Neural-network predictions for known or invented materials.

crystal, space group, system, functional, remark, result
Ca3N4W, Pmn2_1, manganese at the tungsten position (Mn(W)), ML-DD-RSH-CAM, further charges may be stable, ε(+/0) − Ev 0.88 eV
H6C5Se3N12O16, C2/c, -, ML-r2SCAN+rVV10, -, hole effective mass 12.3 m₀
B6Co20Mn3, Fm-3m, "cobalt diffusion via vacancies, path: the easiest", ML-r2SCAN on a learned potential's paths, -, Em 1.72 eV
GeLa4Se3, I4/mmm, -, ML-HSE06 hybrid DFT, -, predicted energy band gap 0.00 eV
"Si0.4375Pt0.53125Sn0.03125/SiGe (Ge fraction 0.9375) heterojunction, strained to Si0.75Ge0.25 (001)", -, -, ML-HSE06 with spin–orbit coupling, this method failed a lab check, VBO (Si0.4375Pt0.53125Sn0.03125 relative to Si0.0625Ge0.9375) -0.62 eV
ordered In0.5Ga0.5P, P-4m2, magnesium at the gallium position (Mg(Ga)), "an ML model of the study of a defect (r2SCAN, against HSE06's band edges)", further charges may be stable, defect formation enthalpy at mid-gap EF under the growth conditions most favourable to the defect 0.17 eV
amorphous Ti12.7Zr10.7Ge10O66.7, -, -, ML-r2SCAN+rVV10, a learned potential made the glass, ΔEf -2.93 eV atom⁻¹
GeSiO4, P3121, interstitial Cl, "an ML model of the study of a defect (r2SCAN, against HSE06's band edges)", further charges may be stable, defect formation enthalpy at mid-gap EF under the growth conditions most favourable to the defect 3.62 eV